Q: What does ML-r2SCAN+U give for MnZnFe2Ni6O11 [P2_1] (T = 300 K)?
A: The wavenumber below which vibrational modes carry 90% of the heat current is 158 1/cm.